Surrogate-model predictions

Crystal & Symmetry & Case & Method & Remark & Result \\
\hline
rutile GeO2 & P42/mnm & one In atom in place of a host Ge atom next to substitutional Al on the Ge site & surrogate HSE06 & - & binding energy evaluated at the conduction band's bottom -0.41 eV \\
zinc-blende ZnS & F-43m & Na on the Zn site paired with Sb substituting for Zn & estimated HSE06 & shallow levels aren't counted & transition level above valence band (-1/-2) 3.01 eV \\
α-Al2O3 & - & nearest-neighbor pair of a F atom at an interstitial site and an Ag atom occupying an Al site & ML-HSE06 & shallow levels aren't counted & transition level above valence band (+2/+1) 0.07 eV \\
Si2N2O & Cmc21 & W substituting for Si beside a Be atom occupying a Si site & ML-predicted HSE06 & shallow levels aren't counted & position of the +1/0 level above the VBM 0.46 eV \\
zinc-blende GaP & F-43m & Zn substituting for Ga next to a Fe interstitial & ML-predicted HSE06 & shallow levels aren't counted & charge transition level (0/-1) below the conduction band minimum 0.62 eV \\
fluorite CaF2 & - & Be at a site normally held by Ca and Be at an interstitial site side by side & surrogate HSE06 & - & binding energy of the pair in charge state -2 1.43 eV \\
β-Ga2O3 & - & La at a Ga site next to a Ni interstitial & ML-estimated HSE06 & - & binding energy of the complex formed via La_Ga(0) + Ni_i(+2) → La_Ga–Ni_i(+2) 0.12 eV \\
diamond-cubic Ge & - & O on Ge's site next to Te on Ge's site & estimated HSE06 & - & charge-conserving binding energy for O_Ge(-2) + Te_Ge(+2) → O_Ge–Te_Ge(0) 2.25 eV \\